# Properties predicted by machine learning for materials that may not exist

crystal, functional, remark, result
a-Pb22.6Ta15.7O61.8, ML-r2SCAN+rVV10, a learned potential made the glass, ΔE_form -2.26 eV atom⁻¹
"ZnS0.375Se0.3125Te0.3125–Zn0.8125Mg0.1875S0.125Se0.875 heterointerface, coherently strained to (110)-oriented GaAs", ML-HSE06 + SOC, this method failed a lab check, VBO (ZnS0.375Se0.3125Te0.3125 − Zn0.8125Mg0.1875S0.125Se0.875) 0.59 eV